Surrogate-model predictions

α-quartz SiO2, complex of a Se atom occupying an O site and a K atom at an interstitial site by ML-HSE06 -> binding energy (positive if they attract) (Fermi level at mid-gap) 0.11 eV
hexagonal GaN, In_Ga substitution next to an extra, interstitial Cr atom by ML-estimated HSE06 -> binding energy (positive if they attract) (In_Ga(0) + Cr_i(+1) → In_Ga–Cr_i(+1)) 0.1 eV
monoclinic HfO2 (P21/c), As_O substitutional defect and Ba at a site normally held by Hf on neighbouring sites by estimated HSE06 -> charge-neutral pair binding energy 3.56 eV
2H-AlN, nearest-neighbor pair of Li on the Al site and substitutional As on the N sublattice by estimated HSE06 -> binding energy (positive if they attract) (between neutral defects) 2.94 eV
C-type Sc2O3, Hf_Sc-K_i complex by ML-estimated HSE06 -> binding energy for all-neutral constituents 0.95 eV
zinc-blende InP (F-43m), S on P's site next to interstitial Li by ML-estimated HSE06 -> binding energy (positive if they attract) (S_P(+1) + Li_i(+1) → S_P–Li_i(+2)) -0.44 eV
cubic diamond (C), F_i-H_i complex by ML-HSE06 -> binding energy (positive if they attract) (between neutral defects) 4.17 eV
rutile TiO2, Zn on Ti's site next to interstitial Cu by surrogate HSE06 -> association energy for Zn_Ti(+1) + Cu_i(+2) → Zn_Ti–Cu_i(+3) 0.47 eV